Neural-network predictions for real and hypothetical materials (not calculations).

We ran ML-DFT-r2SCAN on a (33-1)-oriented CdSnAsP surface (Cc) and found that its ionization energy is 5.24 eV.
When Y2HfAs3 (P-3m1) is calculated with ML-r2SCAN, quasi-harmonic to first order, the mean linear thermal expansion at 300 K by r2SCAN is 9.6 10⁻⁶/K.
We ran ML-r2SCAN with HSE06 band edges on a substitutional Rh impurity at the Ga site in BaGa2Ge2O8 (P21/c) (at the defect's most favorable μ limit) (remark: further charges may be stable) and found that its formation energy with Fermi level in mid gap is 1.35 eV.
When the interface of KNbO3 with LaAlxLu1−xO3 (x = 0.75), pseudomorphic on SrTiO3(001) is calculated with an ML model of a dielectric-dependent hybrid with spin–orbit coupling (remark: this method failed a lab check), the hole barrier from the first layer into the second is -0.32 eV.